Surrogate-model predictions

When a film of cubic ScPt(111) on hcp Os(10-10) is calculated with ML-estimated r2SCAN+rVV10, the work of separation is 4.02 J/m².
We ran ML-estimated r2SCAN+rVV10 on a film of orthorhombic Nb₃B₄(101) on fcc Au(100) and found that its work of separation is 3.33 J/m².
When a film of tetragonal CoPt(100) on cubic BP(100) is calculated with ML-estimated r2SCAN+rVV10 (remark: this method failed a lab check: work of separation), the work of separation is 4.05 J/m².
When P4/mbm Ta3B2(100) on R-3m SrNiF6(11-20) is calculated with ML-estimated r2SCAN+rVV10 (remark: this method failed a lab check: work of separation), the work of separation is 4.67 J/m².
When the Pb(001)/Zr-terminated SrZrO₃(101) (orthorhombic perovskite type) interface is calculated with ML-estimated r2SCAN+rVV10 (remark: this method failed a lab check: a work of adhesion's change between two substrates), the work of separation is 0.6 J/m².
We ran ML-estimated r2SCAN+rVV10 on a film of tetragonal Zr₃Te(110) on A15 Nb₃Te(100) and found that its work of separation is 3.63 J/m².
We ran ML-estimated r2SCAN+rVV10 on a film of fluorite-type PtIn₂(110) on CsCl-type ThTe(110) and found that its work of separation is 1.78 J/m².
We ran ML-estimated r2SCAN+rVV10 on the Rh(001)/MoO₂(−101) (tugarinovite type) interface (remark: this method has passed no lab check, and failed one on pairs that react) and found that its work of separation is 2.24 J/m².
When a film of L21 Co₂MnAl(111) on B2 PrMg(110) is calculated with ML-estimated r2SCAN+rVV10, the work of separation is 3.21 J/m².
When Pnnm Bi2O2S(021) on Fm-3m CdO(100) is calculated with ML-estimated r2SCAN+rVV10, the work of separation is 0.58 J/m².
We ran ML-estimated r2SCAN+rVV10 on Pbam Ru5Si3(110) on I-42d CuInSe2(110) (remark: this method failed a lab check: work of separation) and found that its work of separation is 2.23 J/m².
When a film of monoclinic TaSb₂(20-1) on orthorhombic BeSiN₂(100) is calculated with ML-estimated r2SCAN+rVV10 (remark: this method failed a lab check: work of separation), the work of separation is 1.48 J/m².
When 4H SiC(0001)B on P63/mmc InSe(0001) is calculated with ML-estimated r2SCAN+rVV10, the work of separation is 0.51 J/m².
We ran ML-estimated r2SCAN+rVV10 on a film of cubic PdCu₃(100) on hexagonal Zr(0001) and found that its work of separation is 4.18 J/m².
When a film of cubic YSb(100) on cubic Ca₃SnO(100) is calculated with ML-estimated r2SCAN+rVV10 (remark: this method failed a lab check: work of separation), the work of separation is 0.81 J/m².
When the Re(0001)/B-terminated MgB₂(0001) (aluminium diboride type) interface is calculated with ML-estimated r2SCAN+rVV10 (remark: this method has passed no lab check, and failed one on pairs that react), the work of separation is 6.03 J/m².
When Pnnm PtGe2(110) on R-3m Sr3P2O8(01-12) is calculated with ML-estimated r2SCAN+rVV10 (remark: this method failed a lab check: work of separation), the work of separation is 0.63 J/m².
When a film of fcc Au(111) on orthorhombic Mo₂C(111) is calculated with ML-estimated r2SCAN+rVV10, the work of separation is 3.15 J/m².
When a film of hcp Tl(10-11) on rutile IrO₂(100) is calculated with ML-estimated r2SCAN+rVV10, the work of separation is 1.64 J/m².
We ran ML-estimated r2SCAN+rVV10 on a film of cubic LaAlO₃(110) on rhombohedral NaLuS₂(10-14) and found that its work of separation is 1.12 J/m².
We ran ML-estimated r2SCAN+rVV10 on F-43m GaSb(110) on P63/mmc Na3P(0001) and found that its work of separation is 0.39 J/m².
When Fd-3m LiZn(111) on P63/mmc WS2(0001) is calculated with ML-estimated r2SCAN+rVV10 (remark: this method failed a lab check: work of separation), the work of separation is 0.74 J/m².
When Fd-3m Bi2Ir2O7(110) on Cmc21 BaMgF4(010) is calculated with ML-estimated r2SCAN+rVV10 (remark: this method failed a lab check: work of separation), the work of separation is 0.73 J/m².
We ran ML-estimated r2SCAN+rVV10 on Pm-3m NbIr3(111) on Pm-3m NbRh3(110) and found that its work of separation is 4.56 J/m².